Surrogate-model predictions

film of Rh(001) on LaGaO$_3$(100) by surrogate r²SCAN+rVV10 (remark: this method failed a lab check: a work of adhesion's change between two substrates) => work of separation 1.9 J/m²
P-421m AgYTe2(001) on C2/c BiVO4(010) by surrogate r²SCAN+rVV10 => work of separation 0.9 J/m²
film of rhombohedral GeTe(11$\bar{2}$0) on orthorhombic Rb$_2$PtS$_2$(011) by surrogate r²SCAN+rVV10 => work of separation 0.3 J/m²
P63/mmc MnSb(10-10) on I4/mmm Pt2Si(112) by surrogate r²SCAN+rVV10 => work of separation 2.3 J/m²
P212121 BaSiO3(001) on P-31m PbSb2O6(11-20) by surrogate r²SCAN+rVV10 => work of separation 1.1 J/m²
Tl(0001) on TiSi2(010) (C54 structure) by surrogate r²SCAN+rVV10 (remark: this method has passed no lab check, and failed one on pairs that react) => work of separation 1.2 J/m²
film of cubic LaSe(100) on hexagonal AlB$_2$(0001) by surrogate r²SCAN+rVV10 => work of separation 2.4 J/m²
Pnnm PtGe2(010) on P42/mnm SnO2(110) by surrogate r²SCAN+rVV10 (remark: this method failed a lab check: work of separation) => work of separation 1.3 J/m²
Fdd2 Y3Ge5(001) on P-6m2 TaN(10-10) by surrogate r²SCAN+rVV10 => work of separation 1.4 J/m²
film of hexagonal NbN(10$\bar{1}$0) on orthorhombic Li$_2$PdO$_2$(011) by surrogate r²SCAN+rVV10 (remark: this method failed a lab check: work of separation) => work of separation 0.9 J/m²
film of trigonal CaMg$_2$As$_2$(0001) on rhombohedral RbSmSe$_2$(0001) by surrogate r²SCAN+rVV10 => work of separation 0.3 J/m²
film of Mg(0001) on Sc-ended ScB$_2$(0001) by surrogate r²SCAN+rVV10 (remark: this method has passed no lab check, and failed one on pairs that react) => work of separation 1.9 J/m²
film of cubic YPd$_3$(111) on orthorhombic Hf$_3$AlN(001) by surrogate r²SCAN+rVV10 => work of separation 3.3 J/m²
film of Re(0001) on O-ended PdCoO$_2$(0001) by surrogate r²SCAN+rVV10 (remark: this method has passed no lab check, and failed one on pairs that react) => work of separation 3.9 J/m²
film of hexagonal Hf$_5$Ge$_3$(10$\bar{1}$0) on cubic Cs(110) by surrogate r²SCAN+rVV10 => work of separation 0.9 J/m²